A fitted model's guesses for possibly hypothetical materials (not simulated directly)

ML-DFT (r2SCAN) run on largely disordered Y3Pt/a-HfO2 gate stack (remark: a learned potential made the glass; this method failed a lab check) finished: eWF = 3.34 eV
ML-DFT (r2SCAN) run on Ga3Pd/a-HfO2 gate stack (remark: a learned potential made the glass; this method failed a lab check) finished: eWF = 3.88 eV
ML-DFT (r2SCAN) run on Zn3Bi/a-Al2O3 gate stack, interfacial oxygen 7 nm⁻² (remark: a learned potential made the glass; this method failed a lab check) finished: eWF = 4.86 eV
ML-DFT (r2SCAN) run on CaIn/a-HfO2 gate stack (remark: a learned potential made the glass; this method failed a lab check) finished: eWF = 3.28 eV